Estimated by a model fitted to DFT

wurtzite GaN (P63mc), nearest-neighbor pair of C on the Ga site and an Ag_Ga substitution
functional: estimated HSE06
remark: shallow levels aren't counted
+1/0 level, VBM-referenced: 0.74 eV

monoclinic HfO2, complex of a B_Hf substitution and substitutional sulfur on the oxygen sublattice
functional: surrogate HSE06
remark: shallow levels aren't counted
E(+3/+1) − E_VBM: 2.32 eV

monoclinic ZrO2 (P21/c), Cu_Zr-F_i pair
functional: ML-HSE06
remark: shallow levels aren't counted
transition level above valence band (-3/-4): 3.32 eV

InGaZnO4 (P2/m), single O interstitial and Sr at a site normally held by Ga side by side, an ordered alloy
functional: ML-estimated HSE06
remark: shallow levels aren't counted
transition level above valence band (0/-1): 1.4 eV

bixbyite In2O3, yttrium substituting for indium beside a Mg_In substitution
functional: surrogate HSE06
remark: shallow levels aren't counted
energy of the +1/0 transition above the valence band top: 0.47 eV

β-Si3N4 (P63/m), C_Si-P_N pair
functional: ML-HSE06
remark: shallow levels aren't counted
transition level above valence band (0/-1): 3.95 eV

zinc-blende ZnS, nearest-neighbor pair of S replacing a Zn atom and Mg substituting for Zn
functional: ML-HSE06
remark: shallow levels aren't counted
location of ε(+2/+1) above the valence band edge: 0.22 eV

α-quartz SiO2 (P3221), extra N atom between lattice sites paired with the Sn_Si substitutional defect at nearest-neighbour distance
functional: surrogate HSE06
remark: shallow levels aren't counted
(+1/0) level measured from the valence band maximum: 2.58 eV